Learned estimates of DFT results for possibly hypothetical materials:

Compound & Symmetry & System & Functional & Remark & Result \\
\hline
GdY$_5$Si$_3$B(010) surface & Fmmm & - & ML-r2SCAN & - & vacuum work function 3.15 eV \\
Zn$_4$SbAsBr$_2$(10$\bar{3}$) surface & P$\bar{1}$ & - & ML-r2SCAN+rVV10 & - & surface energy γ 0.37 J/m2 \\
H-phase Ti$_2$AlN(0001) covered by polar orthorhombic ZrO$_2$(100) & - & - & ML-r2SCAN+rVV10 & this method failed a lab check & ideal work of separation 3.54 J/m2 \\
amorphous Ti$_{27}$La$_{5.1}$Hf$_{2.1}$O$_{65.8}$ & - & - & ML-r2SCAN+rVV10 & a learned potential made the glass & mass density 4.77 g/cm³ \\
ScNbS4 & P2/c & interstitial Nb & ML-r2SCAN with HSE06 band edges & further charges may be stable & (0/-) defect level above the top of the valence band 1.36 eV \\
ZnGeSiO$_5$ & C2/c & - & ML-HSE06 & - & predicted VBM–CBM gap 5.12 eV \\
Zr$_2$NbC$_3$ & Immm & - & ML-r2SCAN, quasi-harmonic to first order & - & r²SCAN orientation-averaged coefficient of linear thermal expansion at room temperature 6.2 10⁻⁶/K \\
S$_{12}$H$_{10}$N$_{10}$Zn & P$\bar{1}$ & - & ML-HSE06 & - & predicted VBM–CBM gap 3.34 eV \\
Cr2Te4O11 & P21 & - & ML-HSE06 & - & predicted VBM–CBM gap 3.73 eV \\
BiInSe$_3$ & R3m & Mn-on-Bi substitution & ML-r2SCAN+rVV10 with HSE06 band edges & further charges may be stable & (0/-) defect level above the top of the valence band 0.27 eV \\
La3ScIn3Cu11 & P4/mmm & - & ML-r2SCAN & - & bulk modulus K 87 GPa \\
BiTi$_3$Si$_3$O$_{12}$N & R3 & - & ML-r2SCAN & without LO-TO splitting & highest optical phonon frequency at Γ 1070 cm⁻¹ \\